These calculated values have been blurred a little, so none is exact

approximate r2SCAN run on ZnS, Br interstitial with charge +1, zinc-blende finished: energy barrier for diffusion (excluding formation) (in all three dimensions) = 0.86 eV